Crystal  Functional  Remark  V$_{th}$ shift [V]
amorphous SiO2/HfO2 with an oxide layer of Ho, at 10.9×10¹⁴ cations/cm²  ML-r²SCAN  a learned potential made the glass; this method failed a lab check; the HfO2 is largely crystalline  -0.34